Surrogate-model predictions

estimated r2SCAN+rVV10 gives spinel Co$_{3}$O$_{4}$(110) on a cubic AlAs(110) substrate a work of separation (WoS) of 1.9 J/m².